| Formula | Symmetry | Functional | Predicted band gap [eV] |
|---|---|---|---|
| Nb9Si9Sn2W6C5 | P4/nmm | ML-HSE06 | 0.00 |
| RbLi2Ag3P2 | R-3m | ML-HSE06 | 1.02 |
| MnFeS3 | P21/m | ML-HSE06 | 0.17 |
| Na2B2PtSe2S4 | Immm | ML-HSE06 | 1.81 |
| CsPbBSe3 | P2_13 | ML-HSE06 | 2.96 |
| Cs12ScIr3F28 | Immm | ML-HSE06 | 1.59 |
| RbAg2PS4 | I-42m | ML-HSE06 | 2.29 |
| BaTa3Se6 | P63/mcm | ML-HSE06 | 0.00 |